Estimated by a model fitted to DFT

We ran ML-r2SCAN on mobile interstitial N carrying total charge -3 in polar orthorhombic HfO2 and found that its migration energy is 1.33 eV. We ran estimated r2SCAN on vacancy-mediated K diffusion in Y2O3 (space group Ia-3) (bixbyite, on Y's site, paired with a vacancy of Y, charge -5) and found that its migration barrier is 2.44 eV. We ran ML-predicted HSE06 on I on interstitial sites carrying total charge -1 in BAs (space group F-43m) (zinc-blende) and found that its kinetic barrier to long-range diffusion is 1.72 eV. We ran surrogate r2SCAN on interstitially diffusing Br in charge state +1 in SiO2 (space group P3221) (α-quartz) and found that its migration enthalpy is 0.55 eV. We ran ML-r2SCAN on vanadium diffusing interstitially in 3C-carborundum (singly positive) and found that its migration barrier is 2.86 eV. When Mo on Zn moving with a neighbouring V_Zn in the -2 charge state in ZnTe (space group F-43m) (zinc-blende) is calculated with ML-r2SCAN, the energy barrier for diffusion (excluding formation) is 1.41 eV. We ran estimated r2SCAN on vacancy-mediated Nb diffusion in In2O3 (space group Ia-3) (bixbyite, on In's site, paired with a vacancy of In, charge -1) and found that its rate-limiting migration barrier is 3.1 eV. When migration of interstitial Cu in HfZrO4 (space group Pc) (ordered ferroelectric, charge 0) is calculated with ML-HSE06, the migration barrier is 1.26 eV. When Br on interstitial sites [-1] in fluorite CaF2 is calculated with ML-estimated r2SCAN, the activation energy for migration is 0.88 eV. We ran estimated r2SCAN on the C_Ta-V_Ta pair in TaN (space group P-6m2) (WC-type) and found that its migration barrier is 3.81 eV. When interstitial F atoms in C54 TiSi2 is calculated with ML-r2SCAN, the migration barrier is 0.74 eV. When the +3 state of interstitial N atoms in GeO2 (rutile) is calculated with ML-predicted HSE06, the hopping barrier for long-range diffusion is 1.24 eV. We ran ML-estimated r2SCAN on Sn atom at an interstitial site in the 0 charge state in Sc2O3 (space group Ia-3) (bixbyite) and found that its migration energy is 1.18 eV. We ran ML-estimated HSE06 on Sb migration by the vacancy mechanism in BeO (space group P63mc) (wurtzite, on Be's site, paired with a vacancy of Be, charge +1) and found that its diffusion barrier is 2.94 eV. When the +2 state of mobile interstitial Fe in HfSiO4 (zircon-type) is calculated with ML-predicted HSE06, the migration barrier is 0.56 eV. We ran surrogate r2SCAN on Cr on the Co site paired with a Co vacancy in fluorite-type CoSi2 and found that its migration barrier is 2.58 eV. When interstitial Nb in the +5 charge state in MgO (space group Fm-3m) (rock-salt) is calculated with ML-estimated r2SCAN, the long-range migration barrier is 3.49 eV. When interstitial Zr in charge state +1 in InP (space group F-43m) (zinc-blende) is calculated with ML-HSE06, the migration barrier is 1.74 eV. When Re_W–V_W pair in W (bcc) is calculated with surrogate r2SCAN, the activation energy for migration is 2 eV. We ran ML-estimated r2SCAN on As interstitial in charge state +5 in La2O3 (space group P-3m1) (hexagonal) and found that its migration enthalpy is 1.97 eV. We ran ML-r2SCAN on migration of interstitial Fe in AlN (space group P63mc) (wurtzite, charge +1) and found that its activation energy for migration is 1.21 eV. We ran ML-predicted r2SCAN on Au migration by the interstitial mechanism in AlAs (space group F-43m) (zinc-blende, charge +1) and found that its diffusion barrier is 0.49 eV. When Re migration by the vacancy mechanism in ZnO (space group P63mc) (wurtzite, on Zn's site, paired with a vacancy of Zn, charge -2) is calculated with ML-estimated r2SCAN, the kinetic barrier to long-range diffusion is 1.67 eV. When migration of interstitial N in Ga2O3 (space group C2/m) (β-phase, charge -1) is calculated with ML-HSE06, the energy barrier for diffusion (excluding formation) is 1.51 eV.